Surrogate-model predictions

P6/mmm HfB2(0001) on Pnma BiCuS2(001) by ML-predicted r2SCAN+rVV10 (remark: this method failed a lab check: work of separation) -> W_sep 3.19 J m⁻²